Estimates for ideal, clean interfaces

crystal, functional, remark, work of separation [J/m²]
Ge(100) on Sm2O2Se(01-11), ML-r2SCAN+rVV10, -, 0.86
AlB2(0001) on Bi2Te3(0001), ML-r2SCAN+rVV10, this method failed a lab check: work of separation, 0.39
Tc(0001) on V3Sb(110), ML-r2SCAN+rVV10, -, 5.52
Ti2AlC(0001) on PtSi(100), ML-r2SCAN+rVV10, -, 4.45